Surrogate-model predictions

When the Y-on-Hf substitution next to As on the Hf sublattice in monoclinic HfO2 is calculated with estimated HSE06, the neutral-state association energy is 3.54 eV.